Surrogate-model predictions

Formula & Theory & Remark & W$_{sep}$ [J/m^2] \\
\hline
P4/mmm TiAl(001) deposited on P6$_3$/mmc Ti$_2$GaN(10$\bar{1}$0) & surrogate r2SCAN+rVV10 & - & 2.73 \\
Fm$\bar{3}$m Rh$_2$P(110) deposited on Fm$\bar{3}$m Ir(110) & surrogate r2SCAN+rVV10 & - & 4.6 \\
P6/mmm ThNi$_2$(10$\bar{1}$0) deposited on Cmcm NiB(111) & surrogate r2SCAN+rVV10 & - & 3.69 \\
R$\bar{3}$m RbTbSe$_2$(10$\bar{1}$4) deposited on P$\bar{3}$m1 BaMg$_2$Sb$_2$(0001) & surrogate r2SCAN+rVV10 & - & 0.66 \\
P$\bar{6}$m2 WC(10$\bar{1}$1) deposited on Pnma FeB(001) & surrogate r2SCAN+rVV10 & - & 4.04 \\
Pm$\bar{3}$m HoTl(111) deposited on Cmcm HfGe$_2$(010) & surrogate r2SCAN+rVV10 & - & 2.32 \\
C2/c Ta$_6$S(001) deposited on Pnnm FeAs$_2$(010) & surrogate r2SCAN+rVV10 & this method failed a lab check: work of separation & 3.23 \\
Pnma YScO$_3$(100) deposited on I$\bar{4}$2d MgGeP$_2$(110) & surrogate r2SCAN+rVV10 & - & 1.49 \\